Estimates for ideal, clean interfaces

At the ML-r2SCAN+rVV10 level, BAs (100) with a Nb (100) overlayer (remark: this method failed a lab check: work of separation) shows a work of separation of 4.3 J/m².
According to ML-r2SCAN+rVV10, LaH2 (111) with an Y2C (0001) overlayer has a work of separation of 1.4 J/m².